Surrogate-model predictions

When Sn occupying one Hf site directly beside interstitial Co in monoclinic HfO2 is calculated with ML-estimated HSE06, the stabilization energy of the pair in Sn_Hf(0) + Co_i(+2) → Sn_Hf–Co_i(+2) is 0.13 eV.

We ran ML-HSE06 on S at a Si site paired with a N_i interstitial in 4H-SiC (remark: shallow levels aren't counted) and found that its location of ε(+1/0) above the valence band edge is 2.36 eV.

When the Fe_Al-C_i pair in alpha-Al2O3 is calculated with estimated HSE06 (remark: shallow levels aren't counted), the 0/-1 level below the conduction band minimum is 3.79 eV.